crystal	theory	remark	formation energy [eV/atom]
amorphous Zn60Se26Mg14 oxide	ML-r2SCAN+rVV10	a learned potential made the glass	-1.69
a-Ti38.5O30.8N30.8	ML-r2SCAN+rVV10	a learned potential made the glass	-2.29
amorphous Sb47Ga8Te45	ML-r2SCAN+rVV10	a learned potential made the glass	-0.01
amorphous Nb58Ta33Si9 oxide	ML-r2SCAN+rVV10	a learned potential made the glass	-2.90
amorphous titanium-arsenic (55 at.% Ti and 45 at.% As)	ML-r2SCAN+rVV10	a learned potential made the glass	-0.81
amorphous tantalum-silicon-hydrogen (48 at.% Ta, 35 at.% Si and 17 at.% H, density 2.081 g/cm³)	ML-r2SCAN+rVV10	a learned potential made the glass	-0.08
amorphous As58Ge19Se23	ML-r2SCAN+rVV10	a learned potential made the glass	0.03
a-Hf-Si-Sc-O (cation ratio Hf:Si:Sc = 60:21:19)	ML-r2SCAN+rVV10	a learned potential made the glass	-3.57